Estimates for ideal, clean interfaces

rock-salt magnesium oxide (100) on cubic lead telluride (100) | estimated r2SCAN+rVV10 | separation work: 0.4 J/m^2
hexagonal holmium(10-10) on monoclinic HZO(001) [ferroelectric hafnia (100)] | estimated r2SCAN+rVV10 (remark: this method failed a lab check: work of separation) | separation work: 2.5 J/m^2
Ba(110) on TaN-ended TaN(0001) (ε-TaN structure) | estimated r2SCAN+rVV10 (remark: this method has passed no lab check, and failed one on pairs that react) | ideal work of separation (W_sep): 2.6 J/m^2
Pm-3m HoMg(110) on I-4 Ni3P(100) | estimated r2SCAN+rVV10 | separation work: 3.4 J/m^2
cubic scandium trialuminide (111) on monoclinic zinc tungstate (110) | estimated r2SCAN+rVV10 (remark: this method failed a lab check: work of separation) | separation work: 1.8 J/m^2
orthorhombic Ti9Se2(100) on cubic strontium oxide (100) | estimated r2SCAN+rVV10 (remark: this method failed a lab check: work of separation) | separation work: 1.3 J/m^2
cubic iridium(100) on hexagonal LaZn5(11-21) | estimated r2SCAN+rVV10 | separation work: 4.5 J/m^2
hexagonal niobium diboride (11-20) on cubic YZn(110) | estimated r2SCAN+rVV10 | separation work: 3.3 J/m^2
cubic TiIr3(100) on bcc sodium(100) | estimated r2SCAN+rVV10 | separation work: 1.8 J/m^2
Pm-3m TaIr3(100) on I4/mmm ZrAl3(001) | estimated r2SCAN+rVV10 | separation work: 6.8 J/m^2
P3112 V6C5(0001) on Fddd TiGe2(001) | estimated r2SCAN+rVV10 | separation work: 4.4 J/m^2
P42/mnm IrO2(101) on I41md NbAs(001) | estimated r2SCAN+rVV10 | separation work: 4.9 J/m^2
bcc niobium(110) on cubic zinc aluminate (110) | estimated r2SCAN+rVV10 (remark: this method failed a lab check: work of separation) | separation work: 2.4 J/m^2
P21/m V2O5(001) on F-43m ZnTe(110) | estimated r2SCAN+rVV10 | separation work: 0.5 J/m^2
calcium oxide (110) covered by barium(110) | estimated r2SCAN+rVV10 (remark: this method failed a lab check: a work of adhesion's change between two substrates) | ideal work of separation (W_sep): 1.1 J/m^2
Pm-3m TbHg(100) on Pnma Cr3C(011) | estimated r2SCAN+rVV10 | separation work: 3.8 J/m^2